MnSc2TiO6 (R3) by ML-r2SCAN+U and HSE06 => elastic constant (C33) 235 GPa
BaZr2Zn2Ge4O14 (C2) by ML-r2SCAN+U and HSE06 => elastic constant (C33) 171 GPa